{"compound": "TiO2 (titanium(IV) oxide)", "space_group": "P-1, No. 2", "system": "(100)-oriented surface", "method": "ML-r2SCAN+rVV10", "surface energy [J/m^2]": 0.90}
{"compound": "6H SiC(0001)A on P63/mmc ScAl3C3(0001)", "method": "ML-r2SCAN+rVV10", "remark": "this method failed a lab check", "work of separation [J/m^2]": 3.79}
{"compound": "LaGa0.25Sc0.75O3/LaAl0.25Sc0.75O3 on SrZr0.75Ti0.25O3(001)", "method": "an ML model of a dielectric-dependent hybrid with spin–orbit coupling", "remark": "this method failed a lab check", "valence-band edge of the first layer above that of the second layer [eV]": -0.02}
{"compound": "In2P3N7", "space_group": "P4332, No. 212", "system": "P_N center, in the growth that favours it most", "method": "ML-r2SCAN with HSE06 band edges", "remark": "further charges may be stable", "E_form (EF at midgap) [eV]": 3.72}